Estimated by a model fitted to DFT

K3P(10-10) [P6_3/mmc]/Mg2GeO4(111) [Fd-3m] interface
functional: ML-r2SCAN+rVV10
interface separation energy: 1.6 J/m2

LiPb(01-12) [R-3m]/V8N(100) [P4_2/mnm] interface
functional: ML-r2SCAN+rVV10
interface separation energy: 2.5 J/m2

Fm-3m ZrB12(110) on Fm-3m LiCl(100)
functional: ML-r2SCAN+rVV10
remark: this method failed a lab check: work of separation
interface separation energy: 0.6 J/m2

KLuS2(0001) [R-3m]/ZnS(111)A [F-43m] interface
functional: ML-r2SCAN+rVV10
interface separation energy: 0.4 J/m2

NaHF2(01-12) [R-3m]/Ca3VN3(010) [Cmcm] interface
functional: ML-r2SCAN+rVV10
interface separation energy: 0.7 J/m2

Cu(111)/Ta-terminated tungsten carbide-structured TaN(10−12) interface
functional: ML-r2SCAN+rVV10
remark: this method has passed no lab check, and failed one on pairs that react
work of interfacial separation per unit area: 3.7 J/m2

Fm-3m Cu(110) on I4/mmm TaNi2(112)
functional: ML-r2SCAN+rVV10
interface separation energy: 3.9 J/m2

NdSF(001) [P4/nmm]/In2Si2O7(110) [C2/m] interface
functional: ML-r2SCAN+rVV10
interface separation energy: 1 J/m2

VH2(110) [Fm-3m]/PdHg(111) [P4/mmm] interface
functional: ML-r2SCAN+rVV10
interface separation energy: 2.3 J/m2

Li(110) on Al-ended AlB2(0001) (aluminium diboride structure)
functional: ML-r2SCAN+rVV10
remark: this method has passed no lab check, and failed one on pairs that react
work of interfacial separation per unit area: 1.5 J/m2

InOF(101) [Fddd]/NbFeSb(110) [F-43m] interface
functional: ML-r2SCAN+rVV10
interface separation energy: 1.8 J/m2

Co(0001)/NiSi(111) interface
functional: ML-r2SCAN+rVV10
remark: this method has passed no lab check, and failed one on pairs that react
work of interfacial separation per unit area: 3.9 J/m2

Fd-3m SrPd2(100) on P-6m2 WC(10-10)
functional: ML-r2SCAN+rVV10
interface separation energy: 3 J/m2

Im-3m V(110) on Pbcn MgNb2O6(100)
functional: ML-r2SCAN+rVV10
remark: this method failed a lab check: work of separation
interface separation energy: 2.7 J/m2

I41/amd TbAsO4(100) on P21/m V2O5(001)
functional: ML-r2SCAN+rVV10
interface separation energy: 0.6 J/m2

IrGe(001) [Pnma]/MgF2(101) [P4_2/mnm] interface
functional: ML-r2SCAN+rVV10
remark: this method failed a lab check: work of separation
interface separation energy: 0.4 J/m2

NiS(11-20) [R3m]/CaH2(001) [Pnma] interface
functional: ML-r2SCAN+rVV10
remark: this method failed a lab check: work of separation
interface separation energy: 1 J/m2

Nb2B3(010) [Cmcm]/Zr9S2(001) [I4_1/amd] interface
functional: ML-r2SCAN+rVV10
interface separation energy: 4.1 J/m2

SrHg(110) [Pm-3m]/YPd3(100) [Pm-3m] interface
functional: ML-r2SCAN+rVV10
interface separation energy: 2.7 J/m2

P42/mnm CrO2(110) on I-42d CdSiAs2(101)
functional: ML-r2SCAN+rVV10
remark: this method failed a lab check: work of separation
interface separation energy: 0.9 J/m2

Pd2Si(0001) [P-62m]/ZrB2(0001) [P6/mmm] interface
functional: ML-r2SCAN+rVV10
interface separation energy: 4.6 J/m2

In(101) [I4/mmm]/TiSi2(010) [Fddd] interface
functional: ML-r2SCAN+rVV10
interface separation energy: 1.5 J/m2

HfC(100) [Fm-3m]/In(101) [I4/mmm] interface
functional: ML-r2SCAN+rVV10
interface separation energy: 1.5 J/m2

Ti2O(10-10) [P-3m1]/SiO2(101) [P4_12_12] interface
functional: ML-r2SCAN+rVV10
remark: this method failed a lab check: work of separation
interface separation energy: 3.4 J/m2